Formula; Symmetry; System; Method; Result
AgCu2TaS4; P-42m; -; ML-r2SCAN; effective mass of electrons 1.12 m_0
Hg2HfTe4; C2/m; at 300 K; ML-r²SCAN+rVV10; lattice thermal conductivity κl in the absence of isotopic disorder 0.84 W/mK